Machine-learning estimates, not calculations

crystal & method & remark & result \\
\hline
P213 RhSi(110) on Fd-3m ZrW2(110) & ML-r2SCAN+rVV10 & - & work of separation per unit area 4.77 J m-2 \\
AgMg(110)/rock salt-structured ZrC(110) stack & ML-r2SCAN+rVV10 & this method has passed no lab check, and failed one on pairs that react & interface separation energy 2.49 J m-2 \\
hexagonal NbN(10-10)/orthorhombic InGaN2(010) [wurtzite (10-10)] stack & ML-r2SCAN+rVV10 & this method failed a lab check: work of separation & work of separation per unit area 1.61 J m-2 \\
P42/mnm MoO2(101) on Pmc21 AlInN2(010) [wurtzite (10-10)] & ML-r2SCAN+rVV10 & this method failed a lab check: work of separation & work of separation per unit area 1.43 J m-2 \\
tetragonal Sn(110)/3C-Ag(110) stack & ML-r2SCAN+rVV10 & - & work of separation per unit area 1.86 J m-2 \\
C49 ZrSi2(001)/rhombohedral HgIn(01-12) stack & ML-r2SCAN+rVV10 & - & work of separation per unit area 1.41 J m-2 \\
face-centered cubic Al(110)/tetragonal Ti4O5(100) stack & ML-r2SCAN+rVV10 & - & work of separation per unit area 1.78 J m-2 \\
C11b TaNi2(001)/hexagonal C(0001) stack & ML-r2SCAN+rVV10 & - & work of separation per unit area 0.96 J m-2 \\
Pm-3m TiRe(100) on C2/m Y2Si2O7(110) & ML-r2SCAN+rVV10 & this method failed a lab check: work of separation & work of separation per unit area 1.51 J m-2 \\
hexagonal FeSn(10-10)/W5Si3-type V5Si3(110) stack & ML-r2SCAN+rVV10 & - & work of separation per unit area 3.05 J m-2 \\
cubic Na2Se(110)/rhombohedral AgInO2(01-12) stack & ML-r2SCAN+rVV10 & - & work of separation per unit area 0.92 J m-2 \\
hexagonal AlN(10-10)/cubic BeSe(100) stack & ML-r2SCAN+rVV10 & - & work of separation per unit area 1.83 J m-2 \\
Pmmn CuTe(001) on Pm-3m TbZn(110) & ML-r2SCAN+rVV10 & - & work of separation per unit area 1.54 J m-2 \\
rhombohedral MgPSe3(0001)/cubic SnF3(111) stack & ML-r2SCAN+rVV10 & - & work of separation per unit area 0.16 J m-2 \\
cubic YPd3(100)/CsCl-type TiTc(100) stack & ML-r2SCAN+rVV10 & - & work of separation per unit area 4.17 J m-2 \\
cubic ScSb(100)/orthorhombic Ti3B4(001) stack & ML-r2SCAN+rVV10 & - & work of separation per unit area 1.85 J m-2 \\
Ca(111)/N-terminated antiperovskite-structured Ti3AlN(111) stack & ML-r2SCAN+rVV10 & this method has passed no lab check, and failed one on pairs that react & interface separation energy 2.2 J m-2 \\
P63/mcm Zr5Al3C(10-10) on Fm-3m Rh(100) & ML-r2SCAN+rVV10 & - & work of separation per unit area 5.51 J m-2 \\
tetragonal Pt2Si(100)/tetragonal Cu2CdGeSe4(001) stack & ML-r2SCAN+rVV10 & this method failed a lab check: work of separation & work of separation per unit area 1.05 J m-2 \\
tetragonal Si3Ge(110) [diamond structure (100)]/cubic SiGe(110) stack & ML-r2SCAN+rVV10 & - & work of separation per unit area 2.2 J m-2 \\
A15 Nb3Te(111)/bcc Cr(111) stack & ML-r2SCAN+rVV10 & - & work of separation per unit area 4.18 J m-2 \\
trigonal Ta2C(10-10)/orthorhombic Nb2B3(010) stack & ML-r2SCAN+rVV10 & - & work of separation per unit area 5.47 J m-2 \\
Pm-3m LaZn(100) on Pm-3m TiIr3(100) & ML-r2SCAN+rVV10 & - & work of separation per unit area 4.72 J m-2 \\
Pnma Pt2Ge3(100) on Cmc21 Ag2GeS3(100) & ML-r2SCAN+rVV10 & this method failed a lab check: work of separation & work of separation per unit area 1.18 J m-2 \\